Calculated results with some random noise added

crystal  space group  case  functional  remark  result
wurtzite AlN  -  B on Al's site next to Ca on Al's site  approximate HSE06  -  binding energy (positive if they attract) (B_Al(+1) + Ca_Al(0) → B_Al–Ca_Al(+1)) 1.33 eV
alpha-quartz SiO2  P3221  Al on Si's site next to C on Si's site  approximate HSE06  -  binding energy (positive if they attract) (Al_Si(0) + C_Si(+1) → Al_Si–C_Si(+1)) 0.47 eV
β-Ga2O3  -  Li at a site normally held by Ga paired with In occupying one Ga site at nearest-neighbour distance  approximate HSE06  the host may rearrange around In_Ga–Li_Ga(+1)  +1/0 charge-state transition energy above the VBM 0.78 eV
monoclinic HfO2  P21/c  Sn occupying one Hf site and substitutional La on the Hf site on neighbouring sites  approximate HSE06  -  neutral-state association energy 0.79 eV
HfSiO4  I41/amd  oxygen vacancy paired with the oxygen vacancy  approximate HSE06  -  ε(+4/+2) − E_V 3.34 eV
3C-SiC  -  P_Si-V_C complex  approximate HSE06  -  charge-neutral pair binding energy 0.89 eV
bixbyite Y2O3  -  aluminum atom occupying an yttrium site paired with zirconium in place of one yttrium atom  approximate HSE06  -  binding energy of the -1 complex 0.22 eV
corundum (Al2O3)  -  Ga atom occupying an Al site  approximate HSE06  -  thermodynamic +1/0 level above the valence band -0.26 eV
bixbyite In2O3  -  nearest-neighbor pair of an extra, interstitial O atom and a Si atom occupying an In site  approximate HSE06  -  energy lowering upon pairing, Si_In(+1) + O_i(+2) → Si_In–O_i(+3) 0.26 eV
wurtzite GaN  P63mc  nearest-neighbor pair of interstitial beryllium and manganese in place of one gallium atom  approximate HSE06  -  binding energy (positive if they attract) (Mn_Ga(-1) + Be_i(+2) → Mn_Ga–Be_i(+1)) 1.1 eV
C  Fd-3m  V_C-V_C pair  approximate HSE06  -  E_B (neutral) 3.75 eV
monoclinic ZrO2  P21/c  Nb substituting for Zr immediately neighbouring F at an interstitial site  approximate HSE06  Nb_Zr–F_i can rearrange into a lower defect; F_i can rearrange into a lower defect  binding energy (positive if they attract) (Nb_Zr(-1) + F_i(-1) → Nb_Zr–F_i(-2)) -0.36 eV
silicon  -  Al on the Si sublattice directly beside Sn substituting for Si  approximate HSE06  -  equilibrium binding energy at mid-gap -0.01 eV
zinc-blende GaAs  -  Be atom occupying a Ga site next to Cu in place of one Ga atom  approximate HSE06  -  position of the -2/-3 level above the VBM 1.05 eV
rutile TiO2  P42/mnm  Al on Ti's site next to a vacancy of O  approximate HSE06  sensitive to the host's soft mode  binding energy for all-neutral constituents 3.17 eV
HfZrO4  Pc  scandium substituting for hafnium next to an extra, interstitial hydrogen atom, an ordered alloy  approximate HSE06  -  binding energy (positive if they attract) (Sc_Hf(-1) + H_i(-1) → Sc_Hf–H_i(-2)) -0.2 eV
B1 MgO  -  nearest-neighbour pair of Li occupying one Mg site and interstitial H  approximate HSE06  -  binding energy of the complex formed via Li_Mg(-1) + H_i(+1) → Li_Mg–H_i(0) 1.35 eV
BN  F-43m  P interstitial with charge -1, zinc-blende  approximate r2SCAN  The r2SCAN search in the smaller supercell gave a path whose top lies 0.3 eV above this path's highest saddle in that same cell  long-range migration barrier (in all three dimensions) 5.37 eV
GeO2  -  Pt atom at an interstitial site, q = +2, α-quartz  approximate r2SCAN  -  migration energy (along [0 0 1]) 0.61 eV
wurtzite ZnO  P63mc  In on Zn's site next to Li on Zn's site  approximate HSE06  a level of Li_Zn(0) may be missing; Li_Zn probably holds its hole too weakly here  binding energy (Fermi level at the valence band's top) 0.33 eV
InGaZnO4  P2/m  fluorine on the oxygen site next to substitutional tungsten on the indium sublattice, an ordered alloy  approximate HSE06  F_O–W_In(+4) may not be converged; W_In(+3) may not be converged  binding energy (positive if they attract) (F_O(+1) + W_In(+3) → F_O–W_In(+4)) -0.64 eV
cubic BAs  F-43m  As substituting for B next to substitutional Si on the B site  approximate HSE06  -  stabilization energy of the pair in As_B(+2) + Si_B(+1) → As_B–Si_B(+3) -1.04 eV
alpha-Ge  -  P_Ge-F_i pair  approximate HSE06  -  binding energy for all-neutral constituents 1.2 eV
zinc-blende GaSb  -  missing Sb atom beside a Ga atom occupying a Sb site  approximate HSE06  Ga_Sb–v_Sb(-3) can rearrange into a lower defect; the host may rearrange around Ga_Sb–v_Sb(-3); Ga_Sb–v_Sb can rearrange into a lower defect  transition level above valence band (-1/-3) 0.82 eV